ML estimates for materials that may not exist (not simulated directly)

Ti2AlC/AlGaSb2 (001) interface | ML-r2SCAN with HSE06 band edges (remark: this method failed a lab check) | electron barrier height: 0.43 eV
LaSe/Si (111) interface | ML-r2SCAN with HSE06 band edges (remark: this method failed a lab check) | electron barrier height: 0.63 eV
NbCr2/Si (111) interface | ML-r2SCAN with HSE06 band edges (remark: this method failed a lab check) | electron barrier height: 0.41 eV
YGa2 on InGaP2(001) | ML-r2SCAN with HSE06 band edges (remark: this method failed a lab check) | electron barrier height: 0.63 eV
ZrIr2/AlGaN2 (0001) interface | ML-r2SCAN with HSE06 band edges (remark: this method failed a lab check) | electron barrier height: 1.60 eV
Ag3Sn/Ge (110) interface | ML-r2SCAN with HSE06 band edges (remark: this method failed a lab check) | electron barrier height: 0.65 eV
W2B on GaN(000-1) | ML-r2SCAN with HSE06 band edges (remark: this method failed a lab check) | electron barrier height: 0.41 eV
Y2C/BAs (001) interface | ML-r2SCAN with HSE06 band edges (remark: this method failed a lab check) | electron barrier height: 1.11 eV
Tb on β-Ga2O3(001) | ML-r2SCAN with HSE06 band edges (remark: this method failed a lab check; 4f levels left out) | electron barrier height: -0.06 eV
TaMoN/3C-SiC (110) interface | ML-r2SCAN with HSE06 band edges (remark: this method failed a lab check) | electron barrier height: 0.48 eV
NbO/Cd2SeTe (001) interface | ML-r2SCAN with HSE06 band edges (remark: this method failed a lab check) | electron barrier height: 0.10 eV
WB on Si(001), with segregated Pt | ML-r2SCAN with HSE06 band edges (remark: this method failed a lab check) | electron barrier height: 0.70 eV